Properties predicted by machine learning for possibly hypothetical materials (not first-principles results)

When gold (100) [Fm$\bar{3}$m] on titanium disilicide (111) [Fddd] is calculated with ML-r²SCAN+rVV10, the contact potential difference Φ(Au) − Φ(TiSi$_{2}$) is 0.56 eV.